Estimated by a model fitted to DFT

We ran ML-predicted DFT-HSE06 on C on O's site next to Mg on Zn's site in wurtzite ZnO [P63mc] (remark: shallow levels aren't counted) and found that its (4+/2+) transition level above the valence band is 0.46 eV.